Output of a DFT surrogate for possibly hypothetical materials (not simulated directly)

ML-r2SCAN with HSE06 band edges run on ZnO(000-1)–NbIr3 interface (remark: this method failed a lab check) finished: electron barrier = 0.3 eV